At the ML-r2SCAN+rVV10 level, a cubic KMgH₃(110)/hexagonal CdBr₂(0001) [4H polytype] stack (remark: this method failed a lab check) shows a work of separation of 0.2 J/m2.

According to ML-DFT (r2SCAN), Cs₄O₂₂P₄PbZn₈ (P1̄) has a clamped-ion dielectric permittivity ε(∞) of 2.9.

According to ML-DFT (r2SCAN), Ta3Au on AlN(0001) has an interfacial energy γ of 2.2 J/m2.

According to ML-DFT (r2SCAN), sulfuryl fluoride (SO₂F₂) (Fmm2) (at a temperature of 300 K) has a lattice contribution to thermal conductivity in the isotopically pure limit of 1.3 W/m-K.

At the ML-r2SCAN+rVV10 level, a-Ta₀.₇₃K₀.₂₇O₁.₅₂₄N₀.₂₉ (remark: a learned potential made the glass) shows a formation energy of -2.7 eV/atom.

At the ML-r2SCAN+rVV10 level, Co(0001)/CoSi(001) (remark: this method failed a lab check) shows a work of separation of 3.9 J/m2.

According to ML-r2SCAN+rVV10 with HSE06 band edges, Fm-3m Ag(100) on Fm-3m NiO(100) (remark: this method failed a lab check) has a barrier height Φ_Bn of 2.5 eV.

According to ML-DFT (r2SCAN), the lithium zinc aluminum sulfide LiZnAlS₃ (P3̄) has a bulk modulus of 46 GPa.

According to ML-DFT (r2SCAN), the Ta-V-W-Co compound Ta₂VW₂Co₄ (C2/m) has a predicted bandgap of 0.0 eV.

At the ML-r2SCAN, quasi-harmonic to first order level, the yttrium nickel boride Y₄NiB₁₄ (P4/mnc) shows a direction-averaged linear expansion coefficient α_L(300 K) computed with the r2SCAN functional of 6 ppm/K.

At the ML-DD-RSH-CAM level, substitutional Li on the Be site in beryllium oxide (BeO) (P6₃mc) (remark: further charges may be stable) shows a charge-state transition level (+/0) referenced to the VBM of 1.3 eV.

At the ML-r2SCAN+rVV10 level, Br₂I₃Li₂Rb₃ (I4/mmm) shows a hole eff. mass of 2.4 m_0.